Predictions of a model fitted to DFT for possibly hypothetical materials (not first-principles results)

At the ML-DFT (r2SCAN) level, RuS2 in Pnnm shows a total (electronic + ionic) dielectric constant of 18.1.
According to ML-DFT (r2SCAN), ScAl3(BO3)4 in #155 has a total (electronic + ionic) dielectric constant of 10.1.
At the ML-DFT (r2SCAN) level, TaAsO4 in #53 shows a total (electronic + ionic) dielectric constant of 30.3.
At the ML-r2SCAN and r2SCAN+rVV10 level, InGaTe3 in #160 shows a total (electronic + ionic) dielectric constant of 14.6.
According to ML-r2SCAN+D4, ordered Ga0.5Al0.5I2 in #52 has a total (electronic + ionic) dielectric constant of 13.0.
According to ML-DFT (r2SCAN), Sr2ZrO4 in #55 has a total (electronic + ionic) dielectric constant of 20.9.
At the ML-r2SCAN+U and HSE06 level, Ba2La2ZnTe2O12 in #2 shows a total (electronic + ionic) dielectric constant of 17.1.
According to ML-r2SCAN+rVV10, ZnBe2Se2S in #44 has a total (electronic + ionic) dielectric constant of 8.1.
At the ML-DFT-PBEsol level, Gd4Zr3Ga4Si4O26 in #2 shows a total (electronic + ionic) dielectric constant of 17.4.
According to ML-r2SCAN+U, with HSE06's ε∞, SrMgO2 in Cm has a total (electronic + ionic) dielectric constant of 10.8.
According to ML-PBEsol+U, Ag2CdF8 in #12 has a total (electronic + ionic) dielectric constant of 6.7.
At the ML-r2SCAN+U and HSE06 level, Gd2CaZrO6 in #14 shows a total (electronic + ionic) dielectric constant of 27.2.
According to ML-PBE0, AcZrTaO6 in P312 has a total (electronic + ionic) dielectric constant of 21.7.
At the ML-DFT (r2SCAN) level, Sr2UO5 in #15 shows a total (electronic + ionic) dielectric constant of 13.2.
At the ML-DFT (r2SCAN) level, Pt2Sc2O7 in #227 shows a total (electronic + ionic) dielectric constant of 16.3.
At the ML-DFT (r2SCAN) level, KGaW2O8 in #12 shows a total (electronic + ionic) dielectric constant of 7.8.
According to ML-r2SCAN and PBEsol+U, AgCrMnO4 in Imma has a total (electronic + ionic) dielectric constant of 14.6.
At the ML-DFT (r2SCAN) level, PbRuTeO6 in #149 shows a total (electronic + ionic) dielectric constant of 20.2.
According to ML-r2SCANh, LiZn2AlSe4 in #25 has a total (electronic + ionic) dielectric constant of 8.0.
At the ML-r2SCAN+U and HSE06 level, Cr2InGa2Br2F13 in #12 shows a total (electronic + ionic) dielectric constant of 6.07.
According to ML-DFT (r2SCAN), BaScPO5 in #154 has a total (electronic + ionic) dielectric constant of 10.7.
At the ML-r2SCANh level, orthorhombic perovskite NGO shows a total (electronic + ionic) dielectric constant of 19.8.
At the ML-r2SCAN+U, with HSE06's ε∞ level, Cu6Mg3SAs2O12 in #6 shows a total (electronic + ionic) dielectric constant of 8.0.
At the ML-DFT (r2SCAN) level, NiC6N2H4Br2 in #26 shows a total (electronic + ionic) dielectric constant of 4.47.